# Properties predicted by machine learning for materials that may not exist

- Pd(111)/NaCl(110) stack: ML-r2SCAN+rVV10 (remark: this method failed a lab check) work of separation 0.70 J/m²
- La4PTe2Se (space group P2/m, monoclinic): ML-r2SCAN+rVV10 shear modulus 36.3 GPa
- ReSi3H2Pt (space group Fmmm, orthorhombic), (001) surface plane: ML-r2SCAN adsorption energy of H2O by r2SCAN -0.54 eV
- CaCo3P4S12 (space group P-1): ML-HSE06 electronic permittivity 5.60
- BaHfWO6 (space group P-1), interstitial Li: ML-DD-RSH-CAM (remark: further charges may be stable) transition level above valence band (+1/0) 5.26 eV
- SnScO3 (space group C2/c): ML-r2SCAN+U (remark: without LO-TO splitting) highest zone-center phonon 694 cm-1
- PtNiGa4 (space group Cmcm, orthorhombic): ML-r2SCAN resistivity at 300 K 16.3 μΩ cm
- C19H16N4O (space group I-4): ML-HSE06 predicted band gap 4.04 eV
- Ga(010)/LaInO3(001) stack: ML-r2SCAN+rVV10 with HSE06 band edges electron barrier 1.23 eV
- Cu(001)/rutile-structured SiO2(100) stack: ML-r2SCAN+rVV10 (remark: this method failed a lab check) work of separation 0.40 J/m²
- C6H6BBrO2 (space group P21, monoclinic): ML-r2SCAN electronic permittivity by r2SCAN 2.82
- interface of In0.6875Ga0.3125As with In0.6875Al0.125Ga0.1875As, (110) orientation, at the in-plane lattice constant of GaAs: ML-HSE06 with spin–orbit coupling (remark: this method failed a lab check) electron barrier from the first layer into the second 0.14 eV